Crystal; Symmetry; System; Theory; Result
Ti₄NbTl₄Sb₃O₂₄; Cmc2₁; -; ML-r2SCAN+U; density 7.1 g/cm³
ScPt3PdB; P-3m1; -; ML-r2SCAN; transverse sound speed 2.0 km/s
Li₄FeS₃; Cc; calculated at 300 K; ML-r2SCAN+U; frequency below which heat is carried (90%) 139 cm-1
V₂Pd₉Ag; P4/mmm; -; ML-r2SCAN; width of hyperbolic range 0.00 eV